Properties predicted by machine learning for materials that may not exist

[ML-hybrid DFT (HSE06)] C40H32N2O2 in C2: high-frequency dielectric constant = 3.09
[ML-r²SCANh] Ca2LuSbO6 in R-3: high-frequency dielectric constant = 3.57
[ML-r²SCAN0] Ho2Li2S3O in P6_3mc, hexagonal: high-frequency dielectric constant = 4.39
[ML-HSE06, on the structure from r²SCAN] copper(I) sulfate in Fddd, orthorhombic: electronic contribution to the relative permittivity at the HSE06 level = 3.23
[ML-hybrid DFT (HSE06)] Na2BSO4F3 in P-1, triclinic: high-frequency dielectric constant = 2.02
[ML-r²SCAN+rVV10 and HSE06] CsFeSe2 in C2/c: high-frequency dielectric constant = 4.94
[ML-hybrid DFT (HSE06)] BiNa3Se3 in P2_13, cubic: high-frequency dielectric constant = 5.87
[ML-DFT (r2SCAN)] AlBiCaO4 in Ama2, orthorhombic: electronic dielectric permittivity εel (r2SCAN meta-GGA) = 4.14